Approximate values: calculated results with some random noise added.

For the binding energy (positive if they attract) (Mg_Zn(0) + S_O(+2) → Mg_Zn–S_O(+2)) for the Mg–S complex (Mg(Zn)–S(O)) in zincite (ZnO) (remark: the host may rearrange around S_O(+2)), the approximate PBE0 value is about -0.30 eV.
Here the binding energy (positive if they attract) (Fermi level at the valence band's top) for the Ga–N complex (Ga(Zn)–N(O)) in monoclinic InGaZnO4 (P2/m, No. 10, alloy in an ordered configuration) (remark: Ga_Zn–N_O(+4) may not be converged; N_O(+5) may not be converged) is given by approximate HSE as -3.5 eV.
The predicted binding energy (positive if they attract) (Ta_Hf(-4) + Y_Hf(-1) → Ta_Hf–Y_Hf(-5)) for the Ta–Y complex (Ta(Hf)–Y(Hf)) in orthorhombic HfO2 (Pca21, No. 29) (remark: some electrons of Ta_Hf–Y_Hf(-5) may be the host's own; Ta_Hf–Y_Hf(-5) may not be converged; some electrons of Ta_Hf(-4) may be the host's own), using approximate PBE0, is -0.7 eV.
The short answer is that the approximate HSE binding energy (positive if they attract) (S_P(+1) + v_In(-1) → S_P–v_In(0)) for the S–vacancy complex (S(P)–V(In)) in ZB InP (remark: S_P–v_In can rearrange into a lower defect; v_In can rearrange into a lower defect) is 0.86 eV.
Property: binding energy (positive if they attract) (F_O(+1) + P_Si(+1) → F_O–P_Si(+2)); system: the F–P complex (F(O)–P(Si)) in alpha-quartz SiO2 (P3221, No. 154) (remark: F_O–P_Si(+2) may not be converged); approximate HSE value: about -0.96 eV.
The value we adopt for the approximate HSE binding energy (positive if they attract) (Fermi level at the valence band's top) of the F–vacancy complex (F(O)–V(O)) in rutile GeO2 (P42/mnm, No. 136) is -0.7 eV.
For a system consisting of Al on Si's site next to Mg on Si's site in α-quartz SiO2 (P3221) (remark: the host may rearrange around Al_Si–Mg_Si(+1); the host may rearrange around Mg_Si(+1); a lower state of Mg_Si(+1) may be missing), the approximate r²SCAN binding energy (positive if they attract) (Al_Si(0) + Mg_Si(+1) → Al_Si–Mg_Si(+1)) is about 1.30 eV.
Modelling the O–S complex (O(C)–S(C)) in 4H-SiC (P63mc, No. 186) with approximate HSE, one finds that the binding energy (positive if they attract) (Fermi level at the conduction band's bottom) is about 0.94 eV.
This section concerns S on O's site next to Si on Zn's site in wurtzite ZnO (P63mc), whose binding energy (positive if they attract) (Fermi level at mid-gap) in approximate HSE is about -0.11 eV.
The approximate r²SCAN binding energy (positive if they attract) (C_i(-1) + C_i(0) → C_i–C_i(-1)) for the C–C complex (C(i)–C(i)) in cubic diamond (C) is 6.0 eV.
The approximate HSE data give the binding energy (positive if they attract) (Fermi level at mid-gap) for the C–Zn complex (C(Ga)–Zn(Ga)) in wurtzite GaN as 0.5 eV.
Approximate PBE0 predicts the binding energy (positive if they attract) (Al_Si(0) + H_i(+1) → Al_Si–H_i(+1)) for the Al–H complex (Al(Si)–H(i)) in sinoite (Si2N2O) to be 0.4 eV.
Using approximate r²SCAN, we find that the binding energy (positive if they attract) (C_N(+1) + Ga_Al(0) → C_N–Ga_Al(+1)) for the C–Ga complex (C(N)–Ga(Al)) in 2H-AlN is about 0.66 eV.
Entry for the B–Cu complex (B(Si)–Cu(i)) in diamond cubic Si (Fd-3m, No. 227): approximate HSE binding energy (positive if they attract) (Fermi level at the conduction band's bottom) = about 0.15 eV.
Property: binding energy (positive if they attract) (Hf_Y(+1) + O_i(-2) → Hf_Y–O_i(-1)); system: Hf on Y's site next to interstitial O in cubic Y2O3 (Ia-3); approximate PBE0 value: about 0.26 eV.
The value we adopt for the approximate r²SCAN binding energy (positive if they attract) (Si_Hf(0) + v_Hf(-1) → Si_Hf–v_Hf(-1)) of the Si–vacancy complex (Si(Hf)–V(Hf)) in tetragonal HfSiO4 (I41/amd, No. 141) is 2.66 eV.
